Estimates, from a fitted model

Table. ML-estimated band gap [electron-volts].
Ca2AlVO6 2.60
LaMoN3 1.08
Al0.34TlFe0.66O2 2.31
Ba3Sn1.34Bi1.66Se8 1.25
ScTl2CrO4 1.91
Cs2Cd0.2Hg5.8S7 1.64
Bi2S0.03Se0.97I2O11 3.67
CsInBr4 (Pnna) 3.90
ScBrF8 5.05
GeSO5 5.75
K3InSe3 2.60
Zr0.9688P0.0312O2 5.42
Ga0.2Al1.8Se3 3.03
Cd0.95Ca0.05O 2.69
Rb3Na3Si5O13 6.36
Pb0.91Sr0.09Te 0.43
EuBSe3 1.33
Fe2.75Al0.135In0.015O4 2.08
RbCa2Ta2Nb3O15 3.63
HgCr2S3.94Se0.06 1.33
Zn0.82Be0.18CO3 5.74
Rb3NaHf3Se8 1.84
Cs2HgBr0.04Cl3.96 3.98
Fe0.39Sb1.61O4 2.13